Estimated by a model fitted to DFT

Sr(10-10) (P6_3/mmc) deposited on Ir(111) (Fm-3m) by surrogate r2SCAN+rVV10 => interface separation energy 3.01 J/m²
Rb2SnCl6(100) (Fm-3m) deposited on SrCl2(110) (Fm-3m) by surrogate r2SCAN+rVV10 => interface separation energy 0.25 J/m²
Ni3Sn4(20-1) (C2/m) deposited on LaNbO4(22-1) (C2/c) by surrogate r2SCAN+rVV10 (remark: this method failed a lab check: work of separation) => interface separation energy 0.77 J/m²
HoS(100) (Fm-3m) deposited on ScRh3(111) (Pm-3m) by surrogate r2SCAN+rVV10 => interface separation energy 2.47 J/m²
Nb(110) (Im-3m) deposited on TiO(001) (C2/m) by surrogate r2SCAN+rVV10 => interface separation energy 2.82 J/m²
Pa-3 ZnSe2(100) on Fm-3m NaCl(100) by surrogate r2SCAN+rVV10 => interface separation energy 0.21 J/m²
La(001) on SrMoO4(001) (scheelite structure) by surrogate r2SCAN+rVV10 (remark: this method failed a lab check: a work of adhesion's change between two substrates) => work of interfacial separation per unit area 1.36 J/m²
ZrNi3(0001) (P6_3/mmc) deposited on Cu3Al(100) (Pmmn) by surrogate r2SCAN+rVV10 => interface separation energy 3.99 J/m²
ScGe(010) (Cmcm) deposited on CaPtO3(001) (Cmcm) by surrogate r2SCAN+rVV10 (remark: this method failed a lab check: work of separation) => interface separation energy 3.2 J/m²
P6/mmm YSi2(10-10) on P42/mnm MnO2(100) by surrogate r2SCAN+rVV10 (remark: this method failed a lab check: work of separation) => interface separation energy 1.81 J/m²
Li(110) (Im-3m) deposited on TaSb2(10-1) (C2/m) by surrogate r2SCAN+rVV10 => interface separation energy 1.83 J/m²
P21/m NbSe3(001) on P4/mbm Hf3Ge2(110) by surrogate r2SCAN+rVV10 => interface separation energy 2.71 J/m²